Estimated by a model fitted to DFT

Task: estimate the surrogate r²SCAN+rVV10 result for a trigonal Ta2C (0001)/α-Al (111) junction.
Answer: work of separation 4.05 J m-2

Q: What does surrogate r²SCAN+rVV10 give for a tetragonal YSi2 (001)/cubic ZnSe (110) junction (remark: this method failed a lab check: work of separation)?
A: The work of separation is 0.68 J m-2.

Task: estimate the surrogate r²SCAN+rVV10 result for a cubic LaSb (100)/cubic Si (111) junction (remark: this method failed a lab check: work of separation).
Answer: work of separation 1.71 J m-2

Q: What does surrogate r²SCAN+rVV10 give for Cmcm CsCuO(100) on Fm-3m SrF2(111)?
A: The work of separation is 0.39 J m-2.

Task: estimate the surrogate r²SCAN+rVV10 result for a pyrite-type RuTe2 (111)/hexagonal Al5C3N (0001) junction.
Answer: work of separation 0.58 J m-2

Q: What does surrogate r²SCAN+rVV10 give for a trigonal Co2AlSi2 (01-11)/cubic ZrRh3 (100) junction?
A: The work of separation is 4.93 J m-2.

Q: What does surrogate r²SCAN+rVV10 give for a fcc Rh (111)/hexagonal WSe2 (0001) junction (remark: this method failed a lab check: work of separation)?
A: The work of separation is 1.26 J m-2.

Task: estimate the surrogate r²SCAN+rVV10 result for Im-3m Li(110) on Pm-3m FeCo(110).
Answer: work of separation 2.21 J m-2

Task: estimate the surrogate r²SCAN+rVV10 result for an antifluorite Ir2P (110)/rock-salt CdO (100) junction (remark: this method failed a lab check: work of separation).
Answer: work of separation 1.25 J m-2

Q: What does surrogate r²SCAN+rVV10 give for an orthorhombic Hf3AlN (001)/hexagonal CuS (0001) junction?
A: The work of separation is 3.75 J m-2.

Q: What does surrogate r²SCAN+rVV10 give for a rhombohedral KPrS2 (0001)/orthorhombic KAuO2 (011) junction?
A: The work of separation is 0.37 J m-2.

Q: What does surrogate r²SCAN+rVV10 give for a rhombohedral B13C2 (01-12)/NiAs-type RhTe (10-10) junction?
A: The work of separation is 2.16 J m-2.

Q: What does surrogate r²SCAN+rVV10 give for a tetragonal K2HgO2 (001)/tetragonal BaSrTi2O6 (110) [perovskite (100)] junction?
A: The work of separation is 1.88 J m-2.

Task: estimate the surrogate r²SCAN+rVV10 result for a cubic GaSb (110)/rhombohedral RbLaS2 (0001) junction.
Answer: work of separation 0.19 J m-2

Q: What does surrogate r²SCAN+rVV10 give for a trigonal Hf2N2S (01-11)/β-NaN3 (01-12) junction?
A: The work of separation is 0.7 J m-2.

Task: estimate the surrogate r²SCAN+rVV10 result for a tetragonal Ba2Nb5O9 (001)/cubic Laves phase HfMo2 (110) junction.
Answer: work of separation 2.69 J m-2

Q: What does surrogate r²SCAN+rVV10 give for P6/mmm ThNi2(0001) on I4/mmm Pt2Si(112)?
A: The work of separation is 3.67 J m-2.

Task: estimate the surrogate r²SCAN+rVV10 result for Pm-3m NbRh3(100) on I41md NbAs(103).
Answer: work of separation 3.44 J m-2

Q: What does surrogate r²SCAN+rVV10 give for a NaCl-type ThGe (100)/orthorhombic NbB (010) junction?
A: The work of separation is 3.03 J m-2.

Q: What does surrogate r²SCAN+rVV10 give for a cubic Pd13Te3 (100)/cubic KCl (100) junction (remark: this method failed a lab check: work of separation)?
A: The work of separation is 0.49 J m-2.

Task: estimate the surrogate r²SCAN+rVV10 result for a cubic VH2 (110)/monoclinic InTaO4 (110) junction (remark: this method failed a lab check: work of separation).
Answer: work of separation 1.96 J m-2

Task: estimate the surrogate r²SCAN+rVV10 result for the Be (0001)/fluorite-type BaF2 (111) interface (remark: this method failed a lab check: a work of adhesion's change between two substrates).
Answer: work of separation 0.56 J m-2

Q: What does surrogate r²SCAN+rVV10 give for a tetragonal Nb5Te4 (110)/cubic ZrRu (110) junction?
A: The work of separation is 1.89 J m-2.

Q: What does surrogate r²SCAN+rVV10 give for a cubic LaCd (100)/tetragonal V3B2 (201) junction?
A: The work of separation is 2.74 J m-2.

Q: What does surrogate r²SCAN+rVV10 give for a β-TeO3 (01-12)/hexagonal GaS (0001) junction?
A: The work of separation is 0.46 J m-2.

Task: estimate the surrogate r²SCAN+rVV10 result for a cubic VN (100)/MAX-phase Ti2AlN (0001) junction.
Answer: work of separation 4.23 J m-2

Task: estimate the surrogate r²SCAN+rVV10 result for a tetragonal BaNb4O6 (001)/kagome CoSn (10-10) junction.
Answer: work of separation 1.36 J m-2

Q: What does surrogate r²SCAN+rVV10 give for the Al3Sc (111)/orthorhombic perovskite-type LaGaO3 (120) interface (remark: this method failed a lab check: a work of adhesion's change between two substrates)?
A: The work of separation is 1.57 J m-2.

Task: estimate the surrogate r²SCAN+rVV10 result for P6/mmm BaAg5(10-10) on P4/mmm CoPt(001).
Answer: work of separation 2.68 J m-2

Task: estimate the surrogate r²SCAN+rVV10 result for a rhombohedral Sb2TeSe2 (0001)/cubic CsPbF3 (100) junction.
Answer: work of separation 0.24 J m-2

Task: estimate the surrogate r²SCAN+rVV10 result for a tetragonal CoPt (100)/cubic VN (100) junction.
Answer: work of separation 3.06 J m-2

Q: What does surrogate r²SCAN+rVV10 give for P6/mmm HfB2(10-11) on Pm-3m NbRh3(110)?
A: The work of separation is 4.51 J m-2.